{"compound": "Fm-3m Al(111) on Pnma LaAsTe(001)", "method": "ML-r2SCAN+rVV10 with HSE06 band edges", "remark": "this method failed a lab check", "φBn [eV]": 0.0}
{"compound": "AlB2-type YSi₂(112̄0) contact to trigonal SrMg₂As₂(0001), fit 4", "method": "ML-r2SCAN+rVV10 with HSE06 band edges", "remark": "this method failed a lab check", "φBn [eV]": 1.0}
{"compound": "hcp Er(101̄0) contact to hexagonal AlN(0001)A", "method": "ML-r2SCAN+rVV10 with HSE06 band edges", "remark": "this method failed a lab check; 4f levels left out", "φBn [eV]": 2.7}
{"compound": "orthorhombic W₂C(010) contact to cubic PbTiO₃(110)", "method": "ML-r2SCAN+rVV10 with HSE06 band edges", "remark": "this method failed a lab check", "φBn [eV]": 0.3}
{"compound": "tetragonal Nb₅Se₄(110) contact to orthorhombic BiF₃(010), fit 2", "method": "ML-r2SCAN+rVV10 with HSE06 band edges", "remark": "this method failed a lab check", "φBn [eV]": 0.9}
{"compound": "Heusler Co₂FeSi(111) contact to cubic SrO(100)", "method": "ML-r2SCAN+rVV10 with HSE06 band edges", "remark": "this method failed a lab check", "φBn [eV]": 1.2}
{"compound": "cubic YH₂(111) contact to tetragonal PtS(101)", "method": "ML-r2SCAN+rVV10 with HSE06 band edges", "remark": "this method failed a lab check", "φBn [eV]": 0.7}
{"compound": "tetragonal CoSn₂(100) contact to c-BN(110), fit 2", "method": "ML-r2SCAN+rVV10 with HSE06 band edges", "remark": "this method failed a lab check", "φBn [eV]": 2.4}
{"compound": "C15 HfMo₂(111) contact to monoclinic Ta₂O₅(100)", "method": "ML-r2SCAN+rVV10 with HSE06 band edges", "remark": "this method failed a lab check", "φBn [eV]": 0.5}
{"compound": "cubic Mo₃Ga(110) contact to rhombohedral GeTe(112̄0)", "method": "ML-r2SCAN+rVV10 with HSE06 band edges", "remark": "this method failed a lab check", "φBn [eV]": 0.5}
{"compound": "tetragonal CuAu(101) contact to hexagonal BaNiO₃(112̄0)", "method": "ML-r2SCAN+rVV10 with HSE06 band edges", "remark": "this method failed a lab check", "φBn [eV]": 0.5}
{"compound": "1T-PdTe₂(0001) contact to trigonal BaMg₂As₂(0001)", "method": "ML-r2SCAN+rVV10 with HSE06 band edges", "remark": "this method failed a lab check", "φBn [eV]": 1.2}
{"compound": "anti-ThCr2Si2-type La₂BiO₂(101) contact to fergusonite GdNbO₄(010)", "method": "ML-r2SCAN+rVV10 with HSE06 band edges", "remark": "this method failed a lab check; 4f levels left out", "φBn [eV]": 0.4}
{"compound": "cubic Fe(110) contact to hexagonal AlN(112̄0)", "method": "ML-r2SCAN+rVV10 with HSE06 band edges", "remark": "this method failed a lab check", "φBn [eV]": 2.7}
{"compound": "hexagonal SrPd₅(101̄0) contact to tetragonal TlInTe₂(211), fit 4", "method": "ML-r2SCAN+rVV10 with HSE06 band edges", "remark": "this method failed a lab check", "φBn [eV]": 0.3}
{"compound": "orthorhombic PdGe(101) contact to orthorhombic FeSe₂(010)", "method": "ML-r2SCAN+rVV10 with HSE06 band edges", "remark": "this method failed a lab check", "φBn [eV]": 1.3}
{"compound": "L21 Co₂FeAl(110) contact to cubic GaAs(110)", "method": "ML-r2SCAN+rVV10 with HSE06 band edges", "remark": "this method failed a lab check", "φBn [eV]": 0.4}
{"compound": "β-Ta₂N(112̄1̄) contact to orthorhombic LaOS(110)", "method": "ML-r2SCAN+rVV10 with HSE06 band edges", "remark": "this method failed a lab check", "φBn [eV]": 1.4}
{"compound": "δ-NbN(100) contact to tetragonal PdSe(001)", "method": "ML-r2SCAN+rVV10 with HSE06 band edges", "remark": "this method failed a lab check", "φBn [eV]": 0.2}
{"compound": "body-centered tetragonal In(110) contact to cubic BP(110), fit 2", "method": "ML-r2SCAN+rVV10 with HSE06 band edges", "remark": "this method failed a lab check", "φBn [eV]": 1.4}
{"compound": "L21 Co₂FeAl(110) contact to orthorhombic Ba₂ZnAs₂(110), fit 2", "method": "ML-r2SCAN+rVV10 with HSE06 band edges", "remark": "this method failed a lab check", "φBn [eV]": 0.5}
{"compound": "cubic BaNbO₃(110) contact to cubic CaS(100)", "method": "ML-r2SCAN+rVV10 with HSE06 band edges", "remark": "this method failed a lab check", "φBn [eV]": 0.8}
{"compound": "tetragonal CuMnAs(001) contact to tetragonal BaMoO₄(001), fit 3", "method": "ML-r2SCAN+rVV10 with HSE06 band edges", "remark": "this method failed a lab check", "φBn [eV]": 0.9}
{"compound": "Fm-3m VN(100) on Fdd2 Sr3As4(010)", "method": "ML-r2SCAN+rVV10 with HSE06 band edges", "remark": "this method failed a lab check", "φBn [eV]": 0.4}